Estimates, from a fitted model

# ML-estimated heat of formation [eV/atom]; ML-estimated incompressibility [GPa]; ML-estimated melting point [K]
PdPt2, -0.01, 260, 1900
PdSb3, -0.28, 80, 870
GdHO2, -2.83, 100, 1600
TbTeI, -1.60, 22, 1500
P-3m1 Ga₂SrH₈, -0.16, 15, 470
Al₃S, -0.44, 72, 1200
Pb₅CrSrF₁₅, -2.73, 54, 1100
NbCs₂Cl₈, -1.78, 10, 670
CeSi₃, -0.54, 90, 1700
P6/mmm SnMn, -0.09, 63, 1200
GeRu3, -0.09, 260, 1900
As₄Br₂O₅, -1.14, 18, 540
P63/mmc Dy2Hf, -0.05, 54, 1700
PtBiRb₂Br₇, -1.13, 16, 760
Y3Ag4Se4, -1.17, 63, 1600
P4/nmm TbFO, -4.19, 140, 2400
Re₂Mn, 0.00, 310, 2400
P2₁/c Na₁₁O₃, -0.79, 15, 680
Nd2Ge2O7, -2.90, 130, 1700
Al₂Se₃O₁₂, -1.52, 48, 950
Ag2FeGeS4, -0.42, 62, 1100
CoBr₃, -0.59, 15, 500
ScCaSiO₄F, -3.67, 110, 1900
Si3Co2, -0.39, 180, 1500